Estimated by a model fitted to DFT

{"compound": "Ccce AuSn4(010) on Immm Na2PtO2(010)", "method": "ML-r2SCAN+rVV10", "remark": "this method failed a lab check: work of separation", "ideal work of separation [J m-2]": 0.82}
{"compound": "TaAs(103)/LaMg(110)", "method": "ML-r2SCAN+rVV10", "ideal work of separation [J m-2]": 2.26}
{"compound": "TbMg(110)/Gd2BiO2(103)", "method": "ML-r2SCAN+rVV10", "ideal work of separation [J m-2]": 1.41}
{"compound": "Zr5Ge3(10-10)/Hf5Si3(10-10)", "method": "ML-r2SCAN+rVV10", "ideal work of separation [J m-2]": 4.81}
{"compound": "R-3m B6As(01-12) on P63/m Ba4Ta2O9(0001)", "method": "ML-r2SCAN+rVV10", "ideal work of separation [J m-2]": 0.47}
{"compound": "Nb(110) on NbC(110) (rock salt structure)", "method": "ML-r2SCAN+rVV10", "remark": "this method has passed no lab check, and failed one on pairs that react", "ideal work of separation [J m-2]": 5}
{"compound": "VIr3(111)/IrO2(101)", "method": "ML-r2SCAN+rVV10", "ideal work of separation [J m-2]": 3.74}
{"compound": "Mo(110)/SrBiO3(10-1)", "method": "ML-r2SCAN+rVV10", "remark": "this method failed a lab check: work of separation", "ideal work of separation [J m-2]": 3.55}
{"compound": "P63/mmc Mg(10-10) on P2/c InTaO4(110)", "method": "ML-r2SCAN+rVV10", "remark": "this method failed a lab check: work of separation", "ideal work of separation [J m-2]": 2.1}
{"compound": "NbRu(101)/BaAg2(112)", "method": "ML-r2SCAN+rVV10", "ideal work of separation [J m-2]": 2.2}
{"compound": "Ag(111)/WS2(0001)", "method": "ML-r2SCAN+rVV10", "remark": "this method failed a lab check: work of separation", "ideal work of separation [J m-2]": 0.66}
{"compound": "Cu2CdSiTe4(001)/RbMnF3(100)", "method": "ML-r2SCAN+rVV10", "ideal work of separation [J m-2]": 0.51}
{"compound": "YB4(001)/HfN(100)", "method": "ML-r2SCAN+rVV10", "ideal work of separation [J m-2]": 3.02}
{"compound": "Im-3m Na(110) on Pm-3n Nb3Au(100)", "method": "ML-r2SCAN+rVV10", "ideal work of separation [J m-2]": 1.47}
{"compound": "Ni2Ge(001)/HfSe3(10-1)", "method": "ML-r2SCAN+rVV10", "remark": "this method failed a lab check: work of separation", "ideal work of separation [J m-2]": 2}
{"compound": "Ga(010) on aluminium diboride-type MgB2(10−11)", "method": "ML-r2SCAN+rVV10", "remark": "this method has passed no lab check, and failed one on pairs that react", "ideal work of separation [J m-2]": 2.04}
{"compound": "ScRh3(110)/body-centered cubic W(111)", "method": "ML-r2SCAN+rVV10", "ideal work of separation [J m-2]": 5.93}
{"compound": "Pnma Ir3Si4(100) on R-3m LaCuO2(01-12)", "method": "ML-r2SCAN+rVV10", "remark": "this method failed a lab check: work of separation", "ideal work of separation [J m-2]": 2.36}
{"compound": "Cu(111)/LiPb(11-20)", "method": "ML-r2SCAN+rVV10", "ideal work of separation [J m-2]": 1.8}
{"compound": "TaN(10-10) [P-6m2]/CoSi2(110)", "method": "ML-r2SCAN+rVV10", "ideal work of separation [J m-2]": 2.63}
{"compound": "hexagonal CuAlO2(10-10)/ZnSe(100)", "method": "ML-r2SCAN+rVV10", "ideal work of separation [J m-2]": 0.55}
{"compound": "ZrNi3(10-10)/TbZn(100)", "method": "ML-r2SCAN+rVV10", "ideal work of separation [J m-2]": 3.63}
{"compound": "Rh(111)/MgV2O6(10-1)", "method": "ML-r2SCAN+rVV10", "remark": "this method failed a lab check: work of separation", "ideal work of separation [J m-2]": 1.22}
{"compound": "Cr3C2(001)/BiOBr(001)", "method": "ML-r2SCAN+rVV10", "remark": "this method failed a lab check: work of separation", "ideal work of separation [J m-2]": 0.84}